Machine-learning estimates, not calculations

Crystal  Functional  Remark  Result
La (111) on top of rock salt-structured MgO (110)  ML-predicted r2SCAN+rVV10  this method failed a lab check: a work of adhesion's change between two substrates  interfacial cleavage energy 1.96 J m⁻²
P2₁/c Co₂Al₉ (001)/F-43m LuNiSb (110)  ML-predicted r2SCAN+rVV10  this method failed a lab check: work of separation  work of separation (WoS) 2.4 J m⁻²
Pmmn TaNi₃ (001)/P4/mbm Hf₃Si₂ (100)  ML-predicted r2SCAN+rVV10  -  work of separation (WoS) 4.09 J m⁻²
P63/mmc Be(0001) on Pm-3m ScRh3(100)  ML-predicted r2SCAN+rVV10  -  work of separation (WoS) 4.95 J m⁻²
Pnma NdGaO₃ (110)/Fm-3m LiBr (110)  ML-predicted r2SCAN+rVV10  -  work of separation (WoS) 0.86 J m⁻²
Pm-3m AuZn (110)/P-3m1 CaMg₂Sb₂ (0001)  ML-predicted r2SCAN+rVV10  this method failed a lab check: work of separation  work of separation (WoS) 1.27 J m⁻²
Cmcm Pd3S(001) on I-42d CaGeN2(100)  ML-predicted r2SCAN+rVV10  this method failed a lab check: work of separation  work of separation (WoS) 2.22 J m⁻²
Ru(0001) on LiTaO3(11−20) (lithium niobate structure)  ML-predicted r2SCAN+rVV10  this method failed a lab check: a work of adhesion's change between two substrates  interfacial cleavage energy 1.6 J m⁻²
Pm-3m TaIr₃ (110)/Pnma HfSi (001)  ML-predicted r2SCAN+rVV10  -  work of separation (WoS) 4.47 J m⁻²
I4/mcm Mo₅Ge₃ (110)/I-4 Ti₃Ge (110)  ML-predicted r2SCAN+rVV10  -  work of separation (WoS) 3.9 J m⁻²
Pbcn W2C(101) on P4/mmm MnPd(110)  ML-predicted r2SCAN+rVV10  -  work of separation (WoS) 3.62 J m⁻²
I4/m Ti5Te4(100) on P4/mmm MnIr(112)  ML-predicted r2SCAN+rVV10  -  work of separation (WoS) 1.98 J m⁻²
Fddd TiSi₂ (010)/Pbcn FeAl₃Si₂ (110)  ML-predicted r2SCAN+rVV10  -  work of separation (WoS) 2.67 J m⁻²
Fm-3m Co₂MnSi (211)/I4/mcm Ta₂Ni (211)  ML-predicted r2SCAN+rVV10  -  work of separation (WoS) 4.88 J m⁻²
P2/c NiWO₄ (120)/F-43m ZnSe (110)  ML-predicted r2SCAN+rVV10  -  work of separation (WoS) 0.43 J m⁻²
W (110) on top of C49-structured HfSi₂ (111)  ML-predicted r2SCAN+rVV10  this method has passed no lab check, and failed one on pairs that react  interfacial cleavage energy 4.37 J m⁻²